Estimated by a model fitted to DFT

With ML-predicted HSE06, we obtain for a substitutional Bi impurity at the C site neighboring interstitial O in 3C-carborundum [F-43m] a binding energy (positive if they attract) (Bi_C(+2) + O_i(+1) → Bi_C–O_i(+3)) of -0.07 eV.